Predictions of a model fitted to DFT for real and hypothetical materials (not simulated directly):

[ML-r2SCAN] amorphous In37Al29Ga23Ge11 oxide (remark: a learned potential made the glass): low-frequency dielectric constant = 11.9
[ML-r2SCAN] amorphous Ta57Fe39Si4 oxynitride with 50% N (remark: a learned potential made the glass): low-frequency dielectric constant = 22.6